ML-r²SCAN+rVV10 predicts that ML SnS supported on Ru (10-10) has a Wad (unrelaxed) of 3.2 J/m2. ML-r²SCAN+rVV10 predicts that ML MoS2 supported on TaN (100) has a Wad (unrelaxed) of 1.6 J/m2. ML-r²SCAN+rVV10 predicts that ML WS2 supported on Ti2CCl2 has a Wad (unrelaxed) of 0.3 J/m2. ML-r²SCAN+rVV10 gives monolayer PtTe2 on NbS2 a Wad (unrelaxed) of 0.4 J/m2. ML-r²SCAN+rVV10 gives monolayer SnSe on Au(100) a Wad (unrelaxed) of 1.0 J/m2. ML-r²SCAN+rVV10 predicts that ML ZrS3 supported on Pt (110) has a Wad (unrelaxed) of 2.3 J/m2. ML-r²SCAN+rVV10 gives ML WSi2N4 supported on TiTe2 a Wad (unrelaxed) of 0.3 J/m2. ML-r²SCAN+rVV10 predicts that ML α-In2Se3 (octahedral In down) supported on Ir (111) has a Wad (unrelaxed) of 1.6 J/m2.